ML estimates for materials that may not exist.

ML-r2SCAN meta-GGA run on Mg4B6O12Te (I-43m) finished: bulk modulus = 164 GPa
ML-r2SCAN meta-GGA run on NiAu2Al2 (P4/nmm), (001) surface finished: work function = 4.8 eV
ML-r2SCAN and r2SCAN+rVV10 run on calcium tin telluride CaSn2Te3 (I4/mmm) finished: static dielectric constant = 152
ML-r2SCAN+rVV10 run on La13Gd3SiO26 (P-1) finished: bulk modulus = 123 GPa
ML-r2SCAN+rVV10 run on amorphous 63WO3–37SnO2 (mol%) (remark: a learned potential made the glass) finished: density = 5.9 g/cm³
ML-HSE06 hybrid DFT run on lanthanum yttrium oxide La3YO6 (R-3), carbon incorporated on the oxygen sublattice (remark: further charges may be stable) finished: transition level above valence band (+1/0) = 3.1 eV
ML-r2SCAN meta-GGA run on calcium lanthanum zirconium oxide CaLa2ZrO6 (R-3) (remark: without LO-TO splitting) finished: highest zone-center phonon frequency = 666 cm-1
ML-r2SCAN meta-GGA run on CdGa2SiAs4 (I-42m) finished: electronic permittivity by r2SCAN = 12
ML-r2SCAN+rVV10 run on rubidium samarium selenide RbSmSe2 (R-3m), at 300 kelvin finished: isotopically pure lattice thermal conductivity = 3 W/(m K)
ML-r2SCAN+rVV10 with HSE06 band edges run on monolayer PbI2 on an AuIn2(111) electrode (remark: this method failed a lab check) finished: electron barrier = -0.1 eV
ML-r2SCAN+rVV10 run on Tl2GeTe3 (Pnma) finished: shear modulus = 10 GPa
ML-r2SCAN, from the Fermi surface run on Lu2Hf3 intermetallic (Cmme) finished: mean plasma frequency = 3.0 eV
ML-r2SCAN meta-GGA run on BeCu3MoS3F5 (R3) finished: predicted band gap = 0.7 eV
ML-HSE06 with spin–orbit coupling run on Al0.25Ga0.75Sb/Al0.5Ga0.5Sb on GaSb(110) (remark: this method failed a lab check) finished: hole barrier from the first layer into the second = 0.1 eV
ML-r2SCAN with HSE06 band edges run on 3C-SiC(100)–ScSb interface (remark: this method failed a lab check) finished: electron barrier = 0.4 eV
ML-r2SCAN meta-GGA run on Zr2Fe2Co3Cu17 intermetallic (C2/m) finished: predicted band gap = 0.0 eV
ML-r2SCAN meta-GGA run on BaNi2(PO4)2 (R-3) finished: shear modulus = 53 GPa
ML-r2SCAN meta-GGA run on nickel platinum cadmium telluride NiPt2CdTe2 (P6_3/mmc) finished: predicted band gap = 0.0 eV
ML-r2SCAN+rVV10 and PBEsol+U run on nickel indium sulfide NiIn2S4 (P-3m1) finished: electronic permittivity = 7.3
ML-r2SCAN meta-GGA run on α-Ga2O3(0001)–Ta3Sb interface finished: interface energy = -1.4 J/m²
ML-r2SCAN+rVV10 with HSE06 band edges run on ZnInAsTe (R3m), boron incorporated on the zinc sublattice (remark: further charges may be stable) finished: transition level above valence band (+1/0) = 1.0 eV
ML-r2SCAN+U run on lead nickel niobium oxide PbNi2Nb2O8 (R-3), (0001)-oriented surface finished: surface energy = 0.4 J/m2
ML-r2SCAN meta-GGA run on CoSi2 on AlAs(110) finished: interface energy = 1.6 J/m²
an ML model of a dielectric-dependent hybrid with spin–orbit coupling run on SrGe0.25Sn0.75O3/BiGaO3 on NaTaO3(001) (remark: this method failed a lab check) finished: electron barrier from the first layer into the second = 0.5 eV